Properties predicted by machine learning for possibly hypothetical materials (not calculations):

Compound, Space group, System, Functional, Remark, Result
Nb2Au, "I4/mcm, #140", (111) surface plane, ML-r2SCAN, -, surface energy 2.14 J/m²
NiSi on ZnSe(001), -, -, ML-r2SCAN, -, interfacial energy σ 1.57 J/m²
La3YCr2N6, "P4/n, #85", -, ML-PBEsol, -, bulk modulus K 159 GPa
BaHfAl3Pt2, "I-4m2, #119", (112) surface plane, ML-r²SCAN+rVV10, -, vacuum work function 3.56 eV
Ti3Ni4Bi2P2, "I-42m, #121", -, ML-r2SCAN, without LO-TO splitting, highest phonon wavenumber at q = 0 (without LO–TO splitting) 374 1/cm
InSe(0001) (P-6m2) on Ba4Ta2O9(10-10), -, -, ML-r²SCAN+rVV10 with HSE06 band edges, -, band offset VBM(InSe) − VBM(Ba4Ta2O9) -0.23 eV
WS2 monolayer in contact with CoSi2(111), -, -, ML-r²SCAN+rVV10 with HSE06 band edges, this method failed a lab check, electron Schottky barrier 1.32 eV
ZnSe0.5Te0.5/In0.875Al0.0625Ga0.0625P heterostructure on a (001) GaAs substrate, -, -, ML-HSE06 + spin-orbit coupling, this method failed a lab check, band offset VBM(ZnSe0.5Te0.5) − VBM(In0.875Al0.0625Ga0.0625P) 0.23 eV
TaNiIr2 homobilayer, -, -, ML-r²SCAN+rVV10, this method failed a lab check, W_sep 0.420 J/m²
ZrRhAlGa, "F-43m, #216", -, ML-r2SCAN, -, plasma frequency 5.12 eV
amorphous Sn13In15S42Se30, -, -, ML-r²SCAN+rVV10, a learned potential made the glass, Young's modulus 27.0 GPa
V3Si on 4H-SiC(000-1), -, -, ML-r2SCAN, -, interfacial energy σ 1.97 J/m²
amorphous In14Se53Te33, -, -, ML-r²SCAN+rVV10, a learned potential made the glass, Young's modulus 21.1 GPa
KCaBiF6, "P-6, #174", -, ML-HSE06, -, estimated band gap E_g 6.56 eV
BaZnOS(001) on SrCaSi(001), -, -, ML-r²SCAN+rVV10 with HSE06 band edges, -, band offset VBM(BaZnOS) − VBM(SrCaSi) -2.16 eV
Na2Zn2O3, "P2_1/c, #14", H interstitial, ML-DD-RSH-CAM, further charges may be stable, trap level E_t − E_v (+1/0) 4.37 eV
bcc cobalt, -, single gold impurity atom, ML-r2SCAN, -, solution enthalpy referenced to the pure solute element 1.26 eV
Ba4Ca2Se3S2O, "Pmn2_1, #31", -, ML-r²SCAN+rVV10, without LO-TO splitting, highest phonon wavenumber at q = 0 (without LO–TO splitting) 354 1/cm
Bi2CrS4, "P6_3/mmc, #194", -, ML-r2SCAN, -, estimated band gap E_g 0.00 eV
"CaSnF6(11-20) with a Zn3P2(100) overlayer, fit 2", -, -, ML-r²SCAN+rVV10, this method failed a lab check, ideal work of separation 0.65 J/m²
largely disordered PtHf deposited on amorphous ZrO2, -, -, ML-r2SCAN, a learned potential made the glass; this method failed a lab check, "Φ_m,eff 3.67 eV"
glassy As26Se67S7, -, -, ML-r²SCAN with HSE06's shift, a learned potential made the glass; this method failed a lab check, estimated Tauc optical gap 1.56 eV
CaMnSe2, "P-4m2, #115", "Li substitutional on Ca, optimal growth conditions for forming the defect", ML-r²SCAN+rVV10 with HSE06 band edges, further charges may be stable, defect formation enthalpy with the Fermi energy at midgap 0.08 eV
Ni3Si(111) with a BiOCl(001) overlayer, -, -, ML-r²SCAN+rVV10, this method failed a lab check, ideal work of separation 0.58 J/m²